Lab notebook, p. 12: Dy3YS6, ML-estimated band gap = 1.81 electronvolts